# Neural-network predictions

Formula	Theory	Unrelaxed work of separation [J/m²]
SnSe2 monolayer/Cu(100)	ML-r2SCAN+rVV10	3.07